| Formula | Space group | Theory | Result |
|---|---|---|---|
| KTaWO$_6$ | R3 | ML-r2SCAN | high-frequency dielectric constant ε$_∞$ 4.38 |
| CsHfPS5 | P-1 | ML-r2SCAN | electronic contribution to the dielectric constant from r2SCAN 4.44 |
| Mn$_3$Cr$_2$NiO$_{12}$ | Pbcn | ML-HSE06 | high-frequency dielectric constant ε$_∞$ 7.71 |
| BaMgSn$_2$H$_3$O$_7$ | P1 | ML-HSE06, on the structure from r²SCAN+U | high-frequency dielectric constant ε$_∞$ 3.40 |